Machine-learning estimates, not calculations

Compound & System & Method & Complex binding energy (positive if bound) for EF at the VBM [eV] \\
\hline
2H-WS2 & Sb-Mn pair (SbW–MnW) & ML-HSE06 & 0.42 \\